Surrogate-model predictions for known or invented materials (not simulated directly):

crystal; symmetry; functional; remark; result
(001) monoclinic Ba3Se2As4 surface; C2/m; ML-r2SCAN+rVV10; -; mean of the two principal surface stresses (tension positive) 0.29 N/m
Fd-3m LaNi2(100) on R-3m MgAl2Se4(0001); -; ML-r2SCAN+rVV10 with HSE06 band edges; this method failed a lab check; Schottky barrier height for holes 1.91 eV
rhombohedral Sr6La2Si4Ag10Ge; R3m; ML-r2SCAN meta-GGA; -; reflectance at 650 nm 49.9 %
orthorhombic CuSb2 (copper antimonide); Pnnm; ML-r2SCAN+rVV10; -; N(EF) 0.427 per eV per atom
orthorhombic MgZrO3 (magnesium zirconium oxide); Imma; ML-r2SCAN meta-GGA; -; normal-incidence reflectivity from ε∞ 0.107
trigonal intermetallic Mg6Ir2Pt; P-3m1; ML-r2SCAN meta-GGA; -; C33 177 GPa
monoclinic GeIr2O5; P2_1/c; ML-r2SCAN meta-GGA; -; imaginary part of the dielectric function at 633 nm 3.8
ZnAuF5; P-1; ML-r2SCAN meta-GGA; -; Fröhlich coupling constant α for holes 6.3
tetragonal CeVMo3O4 (cerium vanadium molybdenum oxide); P-4; ML-r2SCAN meta-GGA; -; absolute spin polarisation at the Fermi level 1.3 %
cubic intermetallic La4InZn; F-43m; ML-r2SCAN meta-GGA; -; absorption cross section per unit volume of a small sphere in water from 400 to 700 nm 18.4 μm²/μm³
monoclinic intermetallic Nb3Mn4Ga2; C2/m; ML-r2SCAN meta-GGA; -; average speed of sound 3.36 km s⁻¹
monoclinic Ba4Te2IBr; P2/m; ML-r2SCAN+rVV10; -; lightness (L*) 34.8